Every entry in this file is a machine-learned estimate of what the listed functional would return, not a calculated or measured result. Some random noise has been added.

[surrogate HSE06] The pair binding energy for substitutional Br on the O site in the first coordination shell of interstitial F in wurtzite ZnO (remark: all defects neutral) is 1.7 eV.
Density functional theory with surrogate HSE06 puts the pair binding energy (neutral charge states, negative if unbound) for the nearest-neighbour configuration of Bi at a site normally held by Sb and substitutional N on the Sb site in GaSb (F-43m) at about 0.4 eV.
In this work, the pair binding energy (energy of the isolated neutral defects minus that of the neutral pair) for the Si-on-Cu substitution immediately neighbouring P at a site normally held by O in Cu2O at the surrogate HSE06 level is 1.2 eV.
Applied to the Sb-on-Ti substitution and N occupying one O site side by side in TiO2 (I41/amd) (remark: all defects neutral), surrogate HSE06 gives the pair binding energy as about 2.3 eV.
The entry for the first-neighbour pair formed by the F interstitial and an interstitial Zr atom in In0.5Ga0.5As, with In and Ga in alternate (001) planes (the real alloy is mostly random) records the surrogate HSE06 pair stabilization energy (energy saved by combining two neutral defects into a neutral complex) as 1.3 eV.
Within surrogate HSE06, the neutral-state binding energy for a complex of the Y_Mg substitutional defect and the Cl_O substitutional defect at nearest-neighbour separation in MgO comes to about 0.0 eV.
